Rough figures, taken from calculations and perturbed at random.

The approximate HSE06 + SOC functional places the electron barrier from the first layer into the second for the InP–AlSb0.25As0.75 heterointerface, coherently strained to (001)-oriented InP at 0.3 eV.
For an orthorhombic Ru5Si3 (010)/tetragonal Gd2BiO2 (001) junction, the approximate r2SCAN+rVV10 work of separation is 2.8 J/m².
At the approximate PBE0 level, the binding energy (positive if they attract) (Mg_Si(-2) + N_O(-1) → Mg_Si–N_O(-3)) for magnesium replacing silicon complexed with nitrogen replacing oxygen in low quartz (silica) (remark: Mg_Si–N_O(-3) may not be converged; Mg_Si–N_O can rearrange into a lower defect) is -2.09 eV.
Approximate HSE06 + SOC | the Al0.8125In0.1875N–Ga0.0625Al0.9375N heterointerface, coherently strained to (0001)-oriented GaN (remark: this method failed a lab check: barrier for holes) | hole barrier from the first layer into the second | about 0.3 eV
What does approximate r2SCAN (Ansatz, on a learned potential's structure, mesh ang: 32) give for the segregation energy per defect of a Σ5(310) Mo GB with O_Mo at the compressed site? -2.20 eV.
In this work, the electron barrier for Hf2Ga on c-BN(001) (remark: this method failed its lab check) at the approximate r2SCAN with HSE06 band edges level is about 2.8 eV.
With approximate r²SCAN, the upper bound on the migration barrier (within the (0 1 0) plane) for interstitial lanthanum diffusion in ordered ferroelectric Hf0.5Zr0.5O2 (+3 charge state) (remark: r2SCAN's barrier changed by -0.43 eV from the smaller supercell to the larger, so it may not be converged in the cell's size; In r2SCAN a form with the displaced host atom further from the guest, or the host further rearranged, lies up to 0.4 eV below the lowest compact form; The r2SCAN search in 96 sites also met a path whose top is at only about 2.9 eV; The lowest form's or the saddle's largest moves, in the smaller cell and then in HSE06, add up to over 0.8 Å, so HSE06's value is less sure) is about 3.04 eV.
The migration barrier (along [0 0 1]) obtained with approximate HSE for interstitial sulfur diffusion in orthorhombic disilicon dinitride oxide (neutral) is 0.6 eV.
We report the approximate HSE binding energy (positive if they attract) (between neutral defects) for beryllium replacing silicon complexed with magnesium replacing silicon in 4H-silicon carbide as about 0.14 eV.
The approximate dielectric-dependent hybrid + SOC prediction for the hole barrier from the first layer into the second of the LaLu0.75Al0.25O3–PbSnO3 heterointerface, coherently strained to (001)-oriented PbSnO3 is 0.08 eV.
Modelling beryllium replacing gallium complexed with indium replacing gallium in GaN (gallium nitride) with approximate HSE, one finds that the binding energy (positive if they attract) (between neutral defects) is about 0.61 eV.
Next is diffusion of copper-site manganese via copper vacancies in Cu (copper), where approximate r²SCAN puts the vacancy formation energy at 1.08 eV.
